Neural-network predictions for real and hypothetical materials.

With ML-r2SCAN+U, we obtain for Mg3 Ni1 S4 (Cmmm) (300 K) a κ_lat without phonon-isotope scattering of 9.2 W/(m K).